# ML estimates for possibly hypothetical materials

[ML-HSE06 with spin–orbit coupling] InxGa1−xAs (x = 0.0625)–AlAs1−xPx (x = 0.6875) heterointerface, (110) orientation, at the in-plane lattice constant of GaAs (remark: this method failed a lab check): valence-band offset (In0.0625Ga0.9375As minus AlAs0.3125P0.6875) = 0.84 eV